However they are worded, all statements below give machine-learned estimates of the named method's results, not calculations or measurements. Some random noise has been added.

For Be on the Si sublattice at the interface of amorphous In0.8Nb0.2O1.7 on Si(001) (remark: an idealized interface; a learned potential made the glass), the best-site segregation energy (interface minus semiconductor interior) expected from estimated r2SCAN is -1.6 eV.
Here the relaxed interfacial work of separation for In(101) on aluminium diboride-type MgB2(10-11) with 10.4 Cl atoms per square nanometre where the two meet (remark: this method has passed no lab check, and failed one on pairs that react) is given by estimated r2SCAN+rVV10 as 0.7 J/m2.
In the estimated HSE06 description of the vacancy-dopant cluster SeGeV in silicon (remark: all defects neutral), the overall binding energy is 3.3 eV.
With exchange and correlation described by estimated r2SCAN, the relaxed interfacial work of separation for Au(001) deposited over an amount of C equivalent to 0.94 ML on β-gallia-type Ga2O3(010) (remark: not checked against measurements) is 0.24 J/m².
In estimated HSE06, the interstitial binding energy (relative to the existing neutral cluster and a distant neutral interstitial, positive if bound) associated with the H_i defect attached to a vacancy with three C on neighbouring lattice sites in Ge is 3.3 eV.
This section concerns an interstitial Au atom at the plane of contact between Cu and Ge(110) (remark: an idealized interface), whose dopant segregation energy (positive if the dopant prefers the semiconductor interior to every interface site) in estimated r2SCAN is about -2.5 eV.
The estimated HSE06 prediction for the neutral binding energy (referenced to the two isolated neutral defects, positive if pairing is favoured) of Au on a host lattice site and Br at a site normally held by Si side by side in Si is about 2.6 eV.
Estimated neutral-pair binding energy (positive when the pair is more stable than its separate neutral parts) for substitutional Ag on the C site and the Mo_C substitutional defect in adjacent positions in the diamond lattice (estimated HSE06): about 0.24 eV.
For a single H adatom with one Fe atom in place of a host Mo atom as its nearest neighbour in monolayer MoS2, estimated HSE06 gives the neutral-pair binding energy as 2.1 eV.
The estimated HSE06 data give the binding energy (separated minus paired, all defects neutral) for one Zn atom in place of a host Ge atom and a single Cl atom replacing Ge on neighbouring sites in germanium as 1.5 eV.
The estimated HSE06 value of the complex binding energy (sum of the two neutral formation energies minus that of the neutral pair) for the nearest-neighbour pair of one Na atom in place of a host Mo atom and Cd at a site normally held by Mo in monolayer MoSe2 is 1.02 eV.
Using estimated HSE06, we find that the neutral-pair binding energy (positive when the pair is more stable than its separate neutral parts) for Zr substituting for Mo in the first coordination shell of the Hf_i defect in MoS2 (P63/mmc) is 1.71 eV.
Entry for the P-on-Si substitution at the interface between Pd3Sn (relaxed from COD 9004160) and SiGe(001) (remark: an idealized interface): estimated r2SCAN minimum segregation energy (interface minus semiconductor interior, at the most favourable site) = about -1.1 eV.
For the Te_O substitutional defect with the Mo interstitial as its nearest neighbour in monoclinic HfO2, we find the estimated HSE06 pair stabilization energy (energy saved by combining two neutral defects into a neutral complex) to be about 0.19 eV.
